Estimates, from a fitted model

For each compound: ML-estimated Debye temperature Θ_D [K]; ML-estimated formation enthalpy per atom [eV atom⁻¹]
La₀.₉₆Nd₀.₀₄Cu₂Ge₂ = 345, -0.57
K₀.₉₀₂₅Ag₀.₀₄₇₅Ni₁.₈₆Se₂ = 199, -0.61
VFeBi₂O₆ (P2₁/c) = 297, -1.74
Ca3Cr2(SiS4)3 = 360, -1.34
TaInS (Pnma) = 263, -0.64
Ag₀.₉₉Pt₀.₀₁ = 226, 0.00
LuMgGe₄ = 291, -0.38
SrAg2GeSe4 = 176, -0.77
InHg₀.₉₅Au₀.₀₅ = 97.4, -0.06
TmMg₂ (P-3m1) = 274, -0.09
Ba₀.₉₂Ni₄Sb₅.₅₃Sn₆.₄₇ = 266, -0.32
EuErMgGa₂S₇ = 279, -1.62
Pb₀.₁₅Te₀.₈₅Sn₀.₈Se₀.₂ = 186, -0.33
AgPrSe₂ = 212, -1.41
YInNi₅ = 345, -0.35
BeSiAs₂ = 457, -0.29
DyNi₄B = 414, -0.47
AsO = 219, -1.04
ClF = 167, -0.50
TmGaSbClO₄ (P4/mmm) = 333, -2.43
N2Te3 = 172, 0.44
LaZr₂Ni₃P₃ = 406, -1.19
Ho8Sb3P6Rh4 = 268, -1.31
NdSb₂Pd₂ = 207, -0.91
Ce₅Rh₃ = 147, -0.66
La₃P₆Pd₂₀ = 242, -0.75
Cd₂Co₁₂As₇ = 342, -0.20
IrH₂ = 341, 0.09
FeNi₂Bi₂ = 180, 0.02
TaCdC = 351, -0.30
Zr₃FHo₂ = 250, -0.96
Ta₃Ge = 257, -0.24